None of the values below was calculated or measured; each is a machine-learned estimate of what the named method would yield. Some random noise has been added.

Density functional theory with surrogate r2SCAN+rVV10 puts the work of adhesion (energy per area to part the interface into relaxed surfaces, leaving the impurity where the energy is lower) for an interface holding nitrogen at an areal density of 2.2 nm^-2 between Zn(0001) and Ta2C(01-12) (anti-CdI2 type) (remark: this method has passed no lab check, and failed one on pairs that react) at 2.46 J m⁻².
Estimated work of separation (relaxed, with the impurity staying on whichever surface gives the lower energy) for W(110) on Hf-terminated SrHfO3(101) (orthorhombic perovskite type) with sulfur at a dose of 3.0e14 cm^-2 trapped beneath the film (remark: this method failed a lab check: a work of adhesion's change between two substrates) (surrogate r2SCAN+rVV10): about 0.7 J m⁻².
For TiO2(101) (rutile structure) covered first with 8.0e14 zirconium atoms per square centimetre and then with Ni(111) (remark: this method failed a lab check: a work of adhesion's change between two substrates), surrogate r2SCAN+rVV10 gives the relaxed work of separation (impurity left on the energetically preferred surface) as 3.3 J m⁻².
The work of separation (relaxed separated slabs minus the joined interface, per unit area, with the impurity on its preferred side) for the Sn(100)/LiTaO3(10-10) (lithium niobate type) boundary decorated with boron at 8.5 atoms per nm² (remark: this method failed a lab check: a work of adhesion's change between two substrates), according to surrogate r2SCAN+rVV10, is 0.6 J m⁻².
As for MoSi2(001) (molybdenum disilicide type) coated with Al(001), with 4.3e14 hydrogen atoms per square centimetre at the boundary (remark: not checked against measurements), the relaxed interfacial work of separation with surrogate DFT-r2SCAN comes out at 1.35 J m⁻².
The surrogate r2SCAN+rVV10 data give the relaxed film-substrate work of separation for an overlayer of Pt(111) on CeO2(111) (fluorite type) with sulfur at 0.69 monolayer coverage at the buried interface (remark: this method failed a lab check: a work of adhesion's change between two substrates) as 0.8 J m⁻².
Surrogate DFT-r2SCAN predicts the work of adhesion (energy per area to part the interface into relaxed surfaces, leaving the impurity where the energy is lower) for Ti-terminated PbTiO3(100) (tetragonal perovskite type) covered first with an amount of manganese equivalent to 0.58 ML and then with Co(0001) (remark: not checked against measurements) to be about 2.3 J m⁻².
In the case of the interface between Rh(111) and ZrO2(-111) (baddeleyite structure) containing chlorine at 11.3 atoms per nm² (remark: this method failed a lab check: a work of adhesion's change between two substrates), the interfacial work of separation (both surfaces relaxed, impurity retained by the one that binds it more strongly) from surrogate r2SCAN+rVV10 is about 0.80 J m⁻².
Going by surrogate r2SCAN+rVV10, the relaxed separation work (lower of the values for leaving the impurity on the film or on the substrate) for the Re(0001)/MgWO4(-111) (wolframite type) interface after the addition of sulfur at 1/3 monolayer coverage (remark: this method failed a lab check: a work of adhesion's change between two substrates) should be 0.4 J m⁻².
Note on a film of Ir(111) on TiO2(101) (rutile structure) with oxygen at an areal density of 3.0 nm^-2 at the interface (remark: not checked against measurements): separation energy per unit area (after relaxation, impurity kept on the side that minimizes the energy) with surrogate DFT-r2SCAN is 0.6 J m⁻².
As for Pt(111) on Al2SiO5(001) (andalusite type) with chlorine at a coverage of 1/3 ML between them (remark: not checked against measurements), the relaxed separation work with surrogate DFT-r2SCAN comes out at 0.26 J m⁻².
